Predictions of a model fitted to DFT for materials that may not exist (not calculations).

At the ML-DFT (r2SCAN) level, Ho(SeO3)F (P2_12_12_1, no. 19) shows a calculated density of 5.91 g cm⁻³.

At the ML-DFT (r2SCAN) level, Ta3C2 (R-3, no. 148) shows a Debye temperature from the mean phonon frequency of 653 K.

At the ML-DFT (r2SCAN) level, Ca2HfS4 (Cmmm, no. 65) shows a c-axis hole effective mass of 0.57 m_e.

According to ML-DFT (r2SCAN), Hf2PdAu (P4/mmm, no. 123) has a formation energy per atom including spin-orbit coupling of -0.54 eV per atom.